Rough figures, taken from calculations and perturbed at random

C at a site normally held by Si paired with interstitial C at nearest-neighbour distance in 4H-SiC was studied in approximate HSE06, where its binding energy of the -1 complex equals 3.84 eV. The Si_Hf-Ti_Hf complex in monoclinic HfO2 (P21/c) was studied in approximate HSE06 (remark: Si_Hf–Ti_Hf(-4) may not be converged; some electrons of Si_Hf(-2) may be the host's own), where its energy lowering upon pairing, Si_Hf(-2) + Ti_Hf(-2) → Si_Hf–Ti_Hf(-4) equals -0.52 eV. An aluminum atom occupying a silicon site paired with interstitial lithium in silicon was studied in approximate HSE06, where its fixed-charge binding energy (q = 0) equals 0.34 eV. Within approximate HSE06, Mg substituting for Al in the first coordination shell of a single N atom replacing O in θ-Al2O3 (remark: Mg_Al–N_O(+3) has rearranged away from the named sites; the host may rearrange around Mg_Al–N_O(+3)) is found to have a binding energy of the complex formed via Mg_Al(0) + N_O(+3) → Mg_Al–N_O(+3) of 0.8 eV. A single Sn atom replacing In next to a single Li atom replacing Zn in crystalline InGaZnO4, with Ga and Zn ordered in rows was studied in approximate HSE06, where its binding energy (positive if they attract) (between neutral defects) equals 2.43 eV. The N-on-O substitution as a nearest neighbour of Al occupying one Si site in HfSiO4 (I41/amd) was studied in approximate HSE06 (remark: Al_Si–N_O(+4) has rearranged away from the named sites; N_O(+5) may not be converged; the host may rearrange around N_O(+5)), where its energy lowering upon pairing, Al_Si(-1) + N_O(+5) → Al_Si–N_O(+4) equals 4.23 eV. The Zr_In-V_O complex in bixbyite In2O3 (Ia-3) was studied in approximate HSE06, where its binding energy of the +3 complex equals -1.05 eV.